Bi₂MgZrO₆ (R3, no. 146), at 300 K by ML-r²SCAN -> isotopically pure lattice thermal conductivity 2.3 W/m-K
MgZnGe₂P₄ (I4̄, no. 82) by ML-r²SCAN -> Tr(κL)/3 of the isotopically pure material at 300 K (BTE, r2SCAN functional) 24 W/m-K
MgAl₃SiAs₅ (C222₁, no. 20), at 300 K by ML-r²SCAN -> isotopically pure lattice thermal conductivity 33 W/m-K
Mg₃FeInN₄ (Pbcn, no. 60), temperature: 300 by ML-r²SCAN -> Tr(κL)/3 of the isotopically pure material at 300 K (BTE, r2SCAN functional) 8 W/m-K
CdZn3S4 (P-43m), at 300 K by ML-r²SCAN -> isotopically pure lattice thermal conductivity 15 W/m-K
SiTeO (P21/c) by ML-r2SCAN+D4 -> Tr(κL)/3 of the isotopically pure material at 300 K (BTE, r2SCAN functional) 2.3 W/m-K
Sr₃Y₃In₂Ag₃S₁₂ (P2₁/m, no. 11), at 300 K by ML-r²SCAN -> isotopically pure lattice thermal conductivity 0.8 W/m-K
CdGeP₂ (C2/c, no. 15), temperature: 300 by ML-r²SCAN -> Tr(κL)/3 of the isotopically pure material at 300 K (BTE, r2SCAN functional) 5 W/m-K